formula & space group & system & functional & remark & result \\
\hline
B-terminated aluminium diboride-structured TiB$_2$(0001)/RuAl(110) interface & - & - & ML-r2SCAN+rVV10 & this method failed a lab check & work of separation 4.98 J/m² \\
SrHfO3/Sr0.5Pb0.5TiO3 on BaSnO3(001) & - & - & an ML model of a dielectric-dependent hybrid with spin–orbit coupling & this method failed a lab check & VBO (first layer − the second layer) -1.32 eV \\
ordered Mg$_{0.5}$Cd$_{0.5}$V$_2$CuO$_7$ & R3 & - & ML-r2SCAN and HSE06 & - & static k value 10.1 \\
TaNi$_2$–α-Ga$_2$O$_3$(11-20) interface & - & - & ML-r2SCAN with HSE06 band edges & this method failed a lab check & Schottky barrier height for electrons 0.49 eV \\
amorphous Sn60Ga27Si13 oxide & - & - & ML-r2SCAN with HSE06's shift & a learned potential made the glass; this method failed a lab check & estimated Tauc gap energy E$_T$ 2.68 eV \\
Ti$_5$Ge$_6$As$_2$O$_{23}$ & P1 & neutral V$_{\mathrm{O}}$, μ_O at the O-rich limit & ML-r2SCAN & - & formation energy 2.63 eV \\
Co$_7$Y$_4$Si$_6$ & Im-3m & - & ML-r2SCAN & - & bulk resistivity at room temperature 56 μΩ cm \\
Co$_3$Al$_{13}$ & P4/mmm & (100)-oriented surface & ML-r2SCAN & - & E$_{surf}$ 1.32 J/m² \\
Sc$_2$Te$_2$Rh$_3$Au$_{10}$O$_3$ & P4/mmm & - & ML-HSE06 & - & estimated bandgap 0.00 eV \\
PrHTe & Pbca & - & ML-HSE06+D3 & - & E$_f$ -1.34 eV/atom \\
TaMnGaO$_6$ & Pna2$_1$ & - & ML-r2SCAN & - & r2SCAN electronic dielectric constant 6.10 \\
Tl$_2$MgO$_4$ & Fd-3m & - & ML-HSE06 & - & E$_f$ -1.18 eV/atom \\